Estimated by a model fitted to DFT

zinc-blende gallium monophosphide, defect pair of O incorporated on the P sublattice and F at an interstitial site by ML-predicted HSE06 (remark: shallow levels aren't counted) => (2−/0) thermodynamic transition level above the valence band edge 2.02 eV
C (Fd-3m), Sb migration by the interstitial mechanism, diamond-cubic, charge -1 by estimated r2SCAN => migration barrier 5.99 eV
cubic yttrium sesquioxide (Ia-3, No. 206), defect pair of Li incorporated on the Y sublattice and S incorporated on the O sublattice by ML-predicted HSE06 => E_bind for E_F at the CBM (> 0 is attractive) 0.89 eV
wurtzite gallium mononitride (P63mc, No. 186), defect pair of Hf incorporated on the Ga sublattice and Cr at an interstitial site by estimated HSE06 (remark: shallow levels aren't counted) => (1+/2+) thermodynamic transition level above the valence band edge 2.1 eV
beta-Ga2O3 (C2/m), Re on Ga's site next to S on O's site by surrogate HSE06 => E_bind for (Re_Ga–S_O)²⁺ formed from Re_Ga²⁺ + S_O⁰ (> 0 is attractive) -0.17 eV
2H-moly disulfide (P63/mmc, No. 194), defect pair of W incorporated on the Mo sublattice and Li at an interstitial site by ML-predicted HSE06 => E_bind for E_F at the VBM (> 0 is attractive) -0.13 eV
wurtzite aluminium nitride (P63mc, No. 186), defect pair of Ta incorporated on the Al sublattice and the N self-interstitial by surrogate HSE06 (remark: shallow levels aren't counted) => (1−/1+) thermodynamic transition level below the conduction band edge 1.72 eV
4H-carborundum (P63mc, No. 186), defect pair of Ge incorporated on the Si sublattice and Cu at an interstitial site by surrogate HSE06 (remark: shallow levels aren't counted) => (1−/1+) thermodynamic transition level above the valence band edge 2.7 eV
rock-salt tantalum(IV) carbide (Fm-3m, No. 225), diffusion of C-site Pd via C vacancies by estimated r2SCAN => migration barrier 4.09 eV
m-zirconium(IV) oxide, defect pair of In incorporated on the Zr sublattice and Li at an interstitial site by ML-HSE06 (remark: shallow levels aren't counted) => (0/1+) thermodynamic transition level above the valence band edge 0.38 eV
c-elemental silicon, defect pair of F at an interstitial site and Fe at an interstitial site by surrogate HSE06 => E_bind for (F_i–Fe_i)¹⁺ formed from F_i¹⁺ + Fe_i⁰ (> 0 is attractive) 0.45 eV
rock-salt magnesium monoxide, defect pair of Al incorporated on the Mg sublattice and C incorporated on the O sublattice by ML-estimated HSE06 => E_bind for (Al_Mg–C_O)³⁺ formed from Al_Mg¹⁺ + C_O²⁺ (> 0 is attractive) -0.29 eV
polar orthorhombic hafnium(IV) oxide (Pca21, No. 29), diffusion of interstitial P, q = +1 by estimated r2SCAN => migration barrier 1.08 eV
diamond-cubic germanium, defect pair of a substitutional Zn dopant and Co at an interstitial site by ML-predicted HSE06 => E_bind for (Zn_Ge–Co_i)¹⁻ formed from Zn_Ge²⁻ + Co_i¹⁺ (> 0 is attractive) 0.77 eV
corundum (aluminum(III) oxide), defect pair of La incorporated on the Al sublattice and Li at an interstitial site by surrogate HSE06 => E_bind for (La_Al–Li_i)¹⁻ formed from La_Al⁰ + Li_i¹⁻ (> 0 is attractive) 0.82 eV
cubic scandium sesquioxide, defect pair of S incorporated on the O sublattice and Zr incorporated on the Sc sublattice by estimated HSE06 (remark: shallow levels aren't counted) => (3+/5+) thermodynamic transition level above the valence band edge 1.03 eV
zinc-blende gallium(III) antimonide (F-43m, No. 216), defect pair of Ba incorporated on the Ga sublattice and Sn incorporated on the Ga sublattice by ML-HSE06 => E_bind for E_F at the VBM (> 0 is attractive) 0.16 eV
wurtzite zinc monoxide, defect pair of Se incorporated on the O sublattice and Si incorporated on the O sublattice by estimated HSE06 => E_bind for neutral pair from neutral constituents (> 0 is attractive) 0.41 eV
zircon-type hafnium(IV) silicate (I41/amd, No. 141), diffusion of interstitial Fe, q = +4 by ML-predicted r2SCAN => migration barrier 0.94 eV
zircon-type ZrSiO4, silicon–zirconium divacancy by ML-HSE06 (remark: shallow levels aren't counted) => (5−/4−) thermodynamic transition level above the valence band edge 3.55 eV
zinc-blende indium monophosphide (F-43m, No. 216), defect pair of Cl at an interstitial site and Cu at an interstitial site by ML-estimated HSE06 => E_bind for neutral pair from neutral constituents (> 0 is attractive) 1.16 eV
zinc-blende ZnSe (F-43m), Cl on Se's site next to interstitial Cr by ML-HSE06 => E_bind for (Cl_Se–Cr_i)²⁺ formed from Cl_Se¹⁺ + Cr_i¹⁺ (> 0 is attractive) -0.29 eV
tetragonal SrTiO3 (I4/mcm), In on Sr's site next to interstitial Cr by estimated HSE06 (remark: shallow levels aren't counted) => (3+/4+) thermodynamic transition level above the valence band edge 1.49 eV
alpha-quartz germanium(IV) oxide, defect pair of a Ge monovacancy and Be at an interstitial site by surrogate HSE06 (remark: shallow levels aren't counted) => (1+/2+) thermodynamic transition level above the valence band edge 1.08 eV
quartz (silicon(IV) oxide) (P3221, No. 154), defect pair of Re incorporated on the Si sublattice and Cu at an interstitial site by ML-predicted HSE06 => E_bind for E_F at the CBM (> 0 is attractive) 0.57 eV
fluorite-type calcium difluoride (Fm-3m, No. 225), diffusion of interstitial Sb, q = +5 by ML-predicted HSE06 => migration barrier 2.87 eV
2H-tungsten(IV) selenide, defect pair of Ge incorporated on the W sublattice and N incorporated on the Se sublattice by ML-predicted HSE06 (remark: shallow levels aren't counted) => (3−/2−) thermodynamic transition level below the conduction band edge 0.22 eV
rutile titanium(IV) oxide, defect pair of Mg incorporated on the Ti sublattice and Na incorporated on the Ti sublattice by ML-HSE06 (remark: shallow levels aren't counted) => (3−/1−) thermodynamic transition level above the valence band edge 0.64 eV
zinc-blende gallium monoarsenide (F-43m, No. 216), diffusion of interstitial Fe, q = 0 by ML-predicted r2SCAN => migration barrier 0.56 eV
ceria (ceric oxide), defect pair of Ga incorporated on the Ce sublattice and Sr incorporated on the Ce sublattice by ML-predicted HSE06 => E_bind for neutral pair from neutral constituents (> 0 is attractive) 1.14 eV
ordered Hf0.5Zr0.5O2 (Pc, No. 7), defect pair of Ge incorporated on the Zr sublattice and Sc incorporated on the Zr sublattice, an ordered alloy by estimated HSE06 => E_bind for (Ge_Zr–Sc_Zr)³⁻ formed from Ge_Zr²⁻ + Sc_Zr¹⁻ (> 0 is attractive) -0.14 eV
β-trisilicon tetranitride, defect pair of P incorporated on the Si sublattice and Sr incorporated on the Si sublattice by ML-HSE06 => E_bind for (P_Si–Sr_Si)³⁻ formed from P_Si¹⁻ + Sr_Si²⁻ (> 0 is attractive) -0.02 eV